{"formula": "Fm-3m CaO(100) on Pnna BiNbO4(010)", "xc": "ML-r²SCAN+rVV10 with HSE06 band edges", "valence band offset E_v(CaO) − E_v(BiNbO4) [eV]": 0.4}
{"formula": "InSe(0001) [R3m]/BaS3(001) [P-421m] heterojunction", "xc": "ML-r²SCAN+rVV10 with HSE06 band edges", "valence band offset E_v(InSe) − E_v(BaS3) [eV]": 0.9}
{"formula": "F-43m AlAs(110) on P4/nmm NdOBr(001)", "xc": "ML-r²SCAN+rVV10 with HSE06 band edges", "remark": "4f levels left out", "valence band offset E_v(AlAs) − E_v(NdOBr) [eV]": 2.0}
{"formula": "Pnnm FeAs2(010) on P42/mnm MgF2(101)", "xc": "ML-r²SCAN+rVV10 with HSE06 band edges", "valence band offset E_v(FeAs2) − E_v(MgF2) [eV]": 4.9}